crystal  theory  remark  Young's modulus [GPa]
amorphous Ti56Y34Sr10 oxide  ML-r²SCAN+rVV10  a learned potential made the glass  110
amorphous Ni38Ba28Ti22Ge12 oxide  ML-r²SCAN+rVV10  a learned potential made the glass  64
melt-quenched amorphous Ag47Sb40S13 (at.%)  ML-r²SCAN+rVV10  a learned potential made the glass  40.0
melt-quenched amorphous Sb39S61 (at.%)  ML-r²SCAN+rVV10  a learned potential made the glass  19.3